Estimates for ideal, clean interfaces

At the surrogate r²SCAN+rVV10 level, RbTmS2(0001)/SnSe2(0001) shows an interfacial work of separation of 0.39 J/m².

At the surrogate r²SCAN+rVV10 level, As2O5(100)/AlInAs2(100) [zincblende (110)] shows an interfacial work of separation of 1.5 J/m².

According to surrogate r²SCAN+rVV10, CoGa3(111)/Pt2B(0001) has an interfacial work of separation of 3.19 J/m².

At the surrogate r²SCAN+rVV10 level, PrB6(111)/ZrNi3(0001) shows an interfacial work of separation of 2.92 J/m².

At the surrogate r²SCAN+rVV10 level, Y5Si3(0001)/cubic CdSe(111)A (remark: this method failed a lab check: work of separation) shows an interfacial work of separation of 2.24 J/m².

According to surrogate r²SCAN+rVV10, Zr2Ni(211)/La2O2S(0001) (remark: this method failed a lab check: work of separation) has an interfacial work of separation of 1.85 J/m².

At the surrogate r²SCAN+rVV10 level, YH2(110)/CaGeN2(001) (remark: this method failed a lab check: work of separation) shows an interfacial work of separation of 2.01 J/m².

At the surrogate r²SCAN+rVV10 level, P4/mbm Mo3B2(100) on R-3 CaSnF6(01-12) (remark: this method failed a lab check: work of separation) shows an interfacial work of separation of 1.76 J/m².

At the surrogate r²SCAN+rVV10 level, FeCo(110)/Ca2SnO4(010) (remark: this method failed a lab check: work of separation) shows an interfacial work of separation of 2.66 J/m².

At the surrogate r²SCAN+rVV10 level, RuO2(100)/RbTmS2(10-14) (remark: this method failed a lab check: work of separation) shows an interfacial work of separation of 1.02 J/m².

At the surrogate r²SCAN+rVV10 level, MgAg(100)/rhombohedral LaAlO3(01-12) (remark: this method failed a lab check: work of separation) shows an interfacial work of separation of 1.25 J/m².

At the surrogate r²SCAN+rVV10 level, P6/mmm NbAu2(11-20) on Cmcm YGe(001) shows an interfacial work of separation of 2.6 J/m².

According to surrogate r²SCAN+rVV10, hexagonal Co(0001)/cubic CdSe(111)A (remark: this method failed a lab check: work of separation) has an interfacial work of separation of 1.53 J/m².

According to surrogate r²SCAN+rVV10, P6/mmm HfB2(0001) on Pm-3m Pd3Sn(111) has an interfacial work of separation of 4.37 J/m².

According to surrogate r²SCAN+rVV10, YTaO4(010)/La3TaO7(110) has an interfacial work of separation of 1.35 J/m².

According to surrogate r²SCAN+rVV10, Pm-3m ScAl3(100) on P-3m1 SrZn2As2(10-11) (remark: this method failed a lab check: work of separation) has an interfacial work of separation of 1.24 J/m².

At the surrogate r²SCAN+rVV10 level, MgI2(0001)/MnTe(0001) shows an interfacial work of separation of 0.18 J/m².

According to surrogate r²SCAN+rVV10, Ti2O(0001)/MoN(10-11) has an interfacial work of separation of 5.43 J/m².

According to surrogate r²SCAN+rVV10, a Zr(0001) coating on K2NiF4-structured Sr2TiO4(001) (remark: this method failed a lab check: a work of adhesion's change between two substrates) has an interfacial work of separation of 1.86 J/m².

According to surrogate r²SCAN+rVV10, Hf2Ge(101)/Mg(0001) has an interfacial work of separation of 1.79 J/m².

According to surrogate r²SCAN+rVV10, Ni2Si(100)/Bi12GeO20(100) (remark: this method failed a lab check: work of separation) has an interfacial work of separation of 1.25 J/m².

According to surrogate r²SCAN+rVV10, Pnnm FeSe2(001) on Fm-3m Li2O(111) has an interfacial work of separation of 0.4 J/m².

At the surrogate r²SCAN+rVV10 level, YCuS2(101)/SrCaGe(001) shows an interfacial work of separation of 1.09 J/m².

According to surrogate r²SCAN+rVV10, Fdd2 Y3Ge5(010) on Cmcm ScGe(111) has an interfacial work of separation of 1.53 J/m².